# A fitted model's guesses for possibly hypothetical materials (not calculations)

With ML-HSE06, we obtain for Fr<sub>2</sub>YNaF<sub>6</sub> (space group Fm-3m) an estimated electronic band gap of 8.7 eV.
Calculations on the Al<sub>0.3125</sub>Ga<sub>0.6875</sub>As<sub>0.9375</sub>Sb<sub>0.0625</sub>/Al<sub>0.875</sub>Ga<sub>0.125</sub>As interface, pseudomorphic on GaAs(001) with ML-HSE06 with spin–orbit coupling (remark: this method failed a lab check) yield a valence-band offset (first layer minus the second layer) of 0.5 eV.
With ML-HSE06, we obtain for C14H22CoPb4O10 (space group P-1) an estimated electronic band gap of 4.0 eV.
With ML-r²SCAN, we obtain for K<sub>3</sub>PtHS<sub>2</sub>O<sub>6</sub>Cl<sub>2</sub> (space group Cmc2<sub>1</sub>) a hole effective mass m<sub>p</sub>* of 13 m_0.
With ML-r²SCAN, we obtain for a single selenium impurity atom in columbium (space group Im-3m) an enthalpy of solution from the pure element of -0.8 eV.
With ML-r²SCAN, we obtain for Dy<sub>3</sub>Hf<sub>2</sub>Ti<sub>3</sub>C<sub>4</sub> (space group P-3m1) (remark: 4f levels left out) an estimated electronic band gap of 0.0 eV.
Calculations on bct In(101) grown on orthorhombic BaSiN<sub>2</sub>(010) with ML-r²SCAN+rVV10 (remark: this method failed a lab check) yield a W<sub>sep</sub> of 0.6 J m-2.
With ML-r²SCAN, we obtain for Ca<sub>4</sub>CdF<sub>10</sub> (space group R-3m) an electron band mass of 0.7 m_0.
With ML-r²SCAN, we obtain for the LaPtNbO<sub>6</sub>(20-1) surface (space group P2<sub>1</sub>/m) (from the bulk band edges) an ionization potential of 6.1 eV.
Calculations on the orthorhombic InGaN<sub>2</sub>(100) [wurtzite (11-20)]/rhombohedral Bi<sub>2</sub>Te<sub>2</sub>S(0001) interface, lattice match 2 with ML-r²SCAN+rVV10 with HSE06 band edges yield a valence-band offset (film minus the substrate) of 0.0 eV.
With ML-r²SCAN, we obtain for the KAs<sub>5</sub>(100) surface (space group Pnma) an ionization potential of 3.9 eV.
Calculations on AsSbO5 (space group Cc) with ML-r²SCAN yield an electronic dielectric constant of 3.3.
With ML-r²SCAN+rVV10, we obtain for amorphous Si65B35 oxynitride with 11% N (remark: a learned potential made the glass) a ρ of 2.1 g/cm³.
Calculations on melt-quenched amorphous Te<sub>0.58</sub>Zr<sub>0.42</sub> with ML-r²SCAN with HSE06's shift (remark: a learned potential made the glass; this method failed a lab check) yield an estimated E<sub>Tauc</sub> of 1.7 eV.
Calculations on the Zr<sub>3</sub>H(0001) surface (space group P-3m1) with ML-r²SCAN yield a γ<sub>surf</sub> of 1.4 J m-2.
Calculations on the Al<sub>0.875</sub>Ga<sub>0.125</sub>As<sub>0.9375</sub>Sb<sub>0.0625</sub>/Si<sub>0.3125</sub>Ge<sub>0.6875</sub> interface, pseudomorphic on GaAs(001) with ML-HSE06 with spin–orbit coupling (remark: this method failed a lab check) yield a conduction-band offset (second layer minus the first layer) of -0.1 eV.
Calculations on SmLu<sub>3</sub>NbPd<sub>27</sub> (space group P1) with ML-r²SCAN (remark: 4f levels left out) yield an estimated electronic band gap of 0.0 eV.
Calculations on boron in an interstitial position (B<sub>i</sub>) in BaCaSi (space group Pnma) with an ML model of the study of a defect (r²SCAN, against HSE06's band edges) (remark: further charges may be stable) yield a defect formation enthalpy at mid-gap E<sub>F</sub> under the growth conditions most favourable to the defect of 1.8 eV.
Calculations on CsCl-type ErMg(111) grown on H-phase Ti<sub>2</sub>AlN(0001) with ML-r²SCAN+rVV10 (remark: this method failed a lab check) yield a W<sub>sep</sub> of 2.8 J m-2.
Calculations on amorphous Fe44Bi34Ga16Al6 oxide with ML-r²SCAN+rVV10 (remark: a learned potential made the glass) yield a ρ of 6.7 g/cm³.
Calculations on GaAuSe2IBr (space group P21) with ML-r²SCAN+rVV10 yield an estimated electronic band gap of 1.1 eV.
With ML-r²SCAN, we obtain for MnV<sub>3</sub>Te<sub>6</sub> (space group P6<sub>3</sub>22) a B<sub>0</sub> of 45 GPa.
With ML-r²SCAN+rVV10, we obtain for melt-quenched amorphous Sb<sub>0.59</sub>Se<sub>0.17</sub>Ge<sub>0.13</sub>Te<sub>0.11</sub> (remark: a learned potential made the glass) a ρ of 5.8 g/cm³.
Calculations on Mg<sub>4</sub>HfAu<sub>5</sub> (space group P4/mmm) with ML-r²SCAN yield a modulus of rigidity of 36 GPa.
Calculations on C<sub>16</sub>H<sub>17</sub>NSi (space group P2<sub>1</sub>/m) with ML-HSE06 yield an estimated electronic band gap of 3.7 eV.
Calculations on Na2Ti (space group P6/mmm) with ML-r²SCAN yield a ΔE<sub>f</sub> of 0.3 eV atom⁻¹.
With ML-HSE06, we obtain for cadmium fluorosulfate (space group R-3) an electronic dielectric constant of 2.2.
With ML-r²SCAN+rVV10, we obtain for hexagonal ZrNi<sub>3</sub>(0001) grown on cubic Si(110) (remark: this method failed a lab check) a W<sub>sep</sub> of 3.7 J m-2.
Calculations on the α-Li<sub>2</sub>O(111)/cubic Rb<sub>2</sub>S(111) interface with ML-r²SCAN+rVV10 with HSE06 band edges yield a valence-band offset (film minus the substrate) of -0.8 eV.
With ML-r²SCAN+rVV10, we obtain for the Al<sub>2</sub>SiO<sub>5</sub>(001)/Hf(0001) interface (remark: this method failed a lab check) a W<sub>sep</sub> of 1.9 J m-2.
Calculations on a neutral titanium vacancy defect (Vac<sub>Ti</sub>) in Ti<sub>2</sub>InC (space group P6<sub>3</sub>/mmc) (in the titanium-rich limit) with ML-r²SCAN yield a defect formation energy of 5.0 eV.
Calculations on iron monoselenide (space group P6<sub>3</sub>/mmc) with ML-r²SCAN, quasi-harmonic to first order yield a mean linear thermal expansion coefficient at room temperature from r2SCAN of 19 ppm/°C.